# Machine-learning estimates for materials that may not exist

Crystal  Symmetry  Functional  Remark  Result
K4MnBr6  I41/amd  ML-r²SCAN+U+rVV10  -  lattice vibrational free energy at 1000 K -538 meV per atom
I41md TaP(001) on Amm2 BaTiO3(010)  -  ML-r²SCAN+rVV10  -  interface dipole 1.0 eV
TiNbRu6  P4/mmm  ML-r2SCAN meta-GGA  -  single-crystal elastic constant C11 419 GPa
MoVMgO4  C2/c  ML-r²SCAN+U and HSE06  -  birefringence magnitude 0.22
Pt2HfSi  P4/mmm  ML-r2SCAN meta-GGA  -  formation energy per atom including spin-orbit coupling -0.9 eV per atom
P4/nmm SrHBr(001) on P212121 KAs(001)  -  ML-r²SCAN+rVV10  -  minimum interfacial distance 3.3 Å
KCuPbSb2S  Cmcm  ML-r²SCAN shifted to the HSE06 gap + SOC  -  linear absorption coefficient (direct transitions, 589 nm) 44 per μm
monoclinic MoO2(010)/trigonal Si3N4(10-10) stack  -  ML-r²SCAN+rVV10 with HSE06 band edges  this method failed a lab check  Schottky barrier Φ_p 1.7 eV